Calculated results with some random noise added

With approximate HSE, we obtain for As on Si's site next to interstitial N in diamond cubic Si (Fd-3m) a binding energy (positive if they attract) (between neutral defects) of 1.1 eV.

Calculations on the (Ba_Hf–C_O) defect complex in monoclinic hafnia with approximate HSE (remark: Ba_Hf–C_O(-2) has rearranged away from the named sites; the host may rearrange around Ba_Hf–C_O(-2)) yield a binding energy (positive if they attract) (Ba_Hf(-2) + C_O(0) → Ba_Hf–C_O(-2)) of 2.07 eV.

With approximate HSE, we obtain for the (Ti_Al–H_i) defect complex in alpha-aluminum oxide (R-3c, No. 167) a binding energy (positive if they attract) (Ti_Al(+1) + H_i(+1) → Ti_Al–H_i(+2)) of -0.51 eV.